Predictions of a model fitted to DFT (not simulated directly):

* KYTe2 (R-3m), (10-14) surface: ML-r2SCAN+rVV10 ionization energy 4.81 eV
* holmium bromide (HoBr₃) (C2/m), (2 0 -1)-oriented surface: ML-r2SCAN meta-GGA (remark: 4f levels left out) ionization energy 7.66 eV
* Pb₂Sb₂Te₅(0001) surface (P-3m1): ML-r2SCAN+rVV10 ionization energy 5.24 eV
* calcium bismuth niobium oxide (Ca₂BiNbO₆) (P2₁/c), (1 0 -1)-oriented surface: ML-r2SCAN meta-GGA ionization energy 5.42 eV
* terbium lutetium oxide (TbLu₃O₆) (Ia-3), (1 1 1)-oriented surface: ML-r2SCAN meta-GGA (remark: 4f levels left out) ionization energy 5.64 eV
* HfAsH (P-6m2), (11-20) surface: ML-r2SCAN meta-GGA ionization energy 4.69 eV
* ZnIn2SiN4 (I-42m), (001) surface: ML-r2SCAN meta-GGA ionization energy 4.38 eV
* SrSO₄(0 0 1) surface (I4₁/a): ML-r2SCAN meta-GGA ionization energy 7.29 eV